{"formula": "Ta5Si3/O-terminated diamond(001) Schottky junction", "xc": "ML-r2SCAN with HSE06 band edges", "remark": "this method failed a lab check", "hole injection barrier [eV]": 2.19}
{"formula": "RhCoV2", "sg": "I4/mmm", "xc": "ML-r²SCAN", "Fermi-level spin polarization [%]": -1}
{"formula": "ordered Cr2Te0.5S2.5", "sg": "Iba2", "xc": "ML-r2SCAN+rVV10", "saturation magnetization [T]": 0.693}
{"formula": "InFeMg6", "sg": "Pm-3", "xc": "ML-r²SCAN", "T_ord (mean field) [K]": 410}
{"formula": "Cu8AgCa3", "sg": "R3m", "xc": "ML-r²SCAN", "reflectance at 650 nm [%]": 69.1}
{"formula": "BYF", "sg": "C2/m", "xc": "ML-r²SCAN", "elastic modulus c33 [GPa]": 146}
{"formula": "Ir2FeTh", "sg": "P4/mmm", "xc": "ML-r²SCAN", "DOS(EF) (with SOC) [per eV per atom]": 0.463}
{"formula": "Nb(110) on Li2CO3(001) (zabuyelite structure)", "xc": "ML-r2SCAN+rVV10", "metal–substrate distance [Å]": 2.43}
{"formula": "SeMg13", "sg": "Fm-3c", "xc": "ML-r²SCAN", "ε′(633 nm)": -28.6}
{"formula": "Au5NiY", "sg": "P4/mmm", "xc": "ML-r²SCAN", "average interband dielectric loss factor ε″ over the 800–2500 nm band": 40.5}
{"formula": "Y3Rh4", "sg": "Cmcm", "xc": "ML-r2SCAN+rVV10", "total magnetic moment per atom [Bohr magnetons per atom]": 0.000}
{"formula": "Y4RuSe2", "sg": "Cmcm", "xc": "ML-r2SCAN+rVV10", "lowest plasmon excitation energy [eV]": 14.7}
{"formula": "Zn2SiSe2O8", "sg": "P-1", "xc": "ML-r2SCAN+U shifted to the HSE06 gap", "ideal solar cell efficiency η (thickness L = 0.5 μm, direct absorption) [%]": 0.0}
{"formula": "PdSrAs", "sg": "I4_1md", "xc": "ML-r²SCAN", "smallest principal Drude plasma energy ħω_p [eV]": 3.29}
{"formula": "AgDyCaTe3", "sg": "P2_1/m", "xc": "ML-r2SCAN+rVV10", "elastic modulus c44 [GPa]": 20.0}
{"formula": "CuLuTeS(010) slab", "sg": "P2_1/c", "xc": "ML-r²SCAN", "predicted surface bandgap Eg [eV]": 0.68}